These calculated values have been blurred a little, so none is exact.

The value we adopt for the approximate r2SCAN with HSE06 band edges Schottky barrier to the conduction band of ErAs deposited on Ge (110) (remark: this method failed its lab check; 4f levels left out) is about 0.6 eV.
Based on approximate r2SCAN with HSE06 band edges, the Schottky barrier to the conduction band for NbGe2 deposited on ZnS (110) (remark: this method failed a lab check: a barrier's change between two contacts on one III–V crystal; this method failed a lab check: a barrier's change between two nitrides or other such compounds on Si or Ge) is estimated at about 1.54 eV.
For a system consisting of a cubic MgAg (110) contact on rhombohedral BaB2O4 (11-20) (remark: this method failed a lab check: a barrier's change between two metals on one substrate), the approximate r2SCAN+rVV10 with HSE06 band edges Schottky barrier to the conduction band is about 1.82 eV.
System: Hf deposited on GaN (10-10) (remark: this method failed its lab check); functional: approximate r2SCAN with HSE06 band edges; Schottky barrier to the conduction band: 0.18 eV.
The value we adopt for the approximate r2SCAN+rVV10 with HSE06 band edges Schottky barrier to the conduction band of the Ag (100)/1L MoSSe (S side down) contact (remark: this method failed a lab check: a barrier's change between two contacts, against spectra) is 0.34 eV.
[approximate r2SCAN+rVV10 with HSE06 band edges] The Schottky barrier to the conduction band for the Tl (0001)/1L WSe2 contact (remark: this method failed a lab check: a barrier's change between two contacts, against spectra) is 0.53 eV.
